According to ML-r2SCAN, ZrCoCu in Cmcm has an interband ε2 (3 eV) of 16.1.
At the ML-r2SCAN+rVV10 level, amorphous Te50La43Ga7 oxide (remark: a learned potential made the glass) shows a mean bond length of 2.276 Å.
According to ML-r2SCAN with HSE06's shift, a-ZrO2–TiO2–La2O3 (54.3 mol% ZrO2, 39.4 mol% TiO2, 6.4 mol% La2O3) (remark: a learned potential made the glass; this method failed a lab check) has a refractive index at 633 nm of 2.240.
According to ML-r2SCAN, AgBaMg2Si in I4mm, #107 has an absorption of a small sphere in water (700 to 1350 nm) of 6.41 μm²/μm³.
At the ML-r2SCAN level, Ba6Ru5Si in Cmmm, #65 shows a resistivity times mean free path along worst axis of 82 ×10⁻¹⁶ Ω m².
At the ML-r2SCAN+rVV10 level, CsAuCl4 in C2/c shows an elastic constant (C13) of 10 GPa.
At the ML-r2SCAN level, Co8Mn28PbTi35 in P-1, #2 shows an interband ε2 (0.75 eV) of 48.5.
At the ML-r2SCAN level, BaGaNbRuSn2 in P4mm, #99 shows an interband ε2 (1 eV) of 25.2.